Crystal, Theory, Result
CaGeN2(001)/NaF(100) interface, ML-r2SCAN+rVV10 with HSE06 band edges, ΔEv (CaGeN2 relative to NaF) 4.23 eV
TiPtSn(110)/SiC2N4(100) interface, ML-r2SCAN+rVV10 with HSE06 band edges, ΔEv (TiPtSn relative to SiC2N4) 2.20 eV
"cubic ZnS(110)/BaSiO3(001) interface, fit 2", ML-r2SCAN+rVV10 with HSE06 band edges, ΔEv (ZnS relative to BaSiO3) 1.74 eV
Ba5Nb4O15(0001)/Sb2Se3(100) interface, ML-r2SCAN+rVV10 with HSE06 band edges, ΔEv (Ba5Nb4O15 relative to Sb2Se3) -1.02 eV